# Approximate values from a learned model for materials that may not exist (not first-principles results)

[ML-r2SCAN+rVV10] Sb₀.₅₃Te₀.₂₅Ge₀.₁₂Se₀.₁ glass (remark: a learned potential made the glass): density = 5.8 g/cm³
[an ML model of a learned potential] amorphous Au59Si27Sc7Ta7 oxide: density = 4.5 g/cm³